Neural-network predictions (not calculations):

compound, space group, functional, remark, result
Ni (001)/rock salt-type BaO (001) interface, -, ML-r2SCAN+rVV10, this method failed a lab check, work of separation 1.18 J/m²
InAlP2 (110)/VP interface, -, ML-r²SCAN, -, interface energy 1.52 J/m²
CsRbNa2Ta4O12, C2, ML-r²SCAN, -, mean lattice thermal conductivity with one isotope of each element at 300 K by the Boltzmann equation in r2SCAN 2.72 W/(m K)
K0.5Ag0.5NbO3/PbTiO3 on BaZr0.75Sn0.25O3(001), -, an ML model of a dielectric-dependent hybrid with spin–orbit coupling, this method failed a lab check, electron barrier from the first layer into the second 0.26 eV